Re: ML-estimated electron effective mass of TaHoSr₂O₆
It's 0.89 m₀.